Surrogate-model predictions

ML-HSE06 gives Hf on Zr's site next to interstitial Cu in monoclinic ZrO2 in P21/c (remark: shallow levels aren't counted) a transition level above valence band (+3/+2) of 0.52 eV.